Surrogate-model predictions

Formula  Method  Remark  Interfacial work of separation [J/m^2]
Sm (0001) (P63/mmc) covered by Pt3Si (11-1) (C2/m)  ML-estimated r²SCAN+rVV10  -  3.84
Be(0001) on LaScO3(001) (orthorhombic perovskite structure)  ML-estimated r²SCAN+rVV10  this method failed a lab check: a work of adhesion's change between two substrates  1.33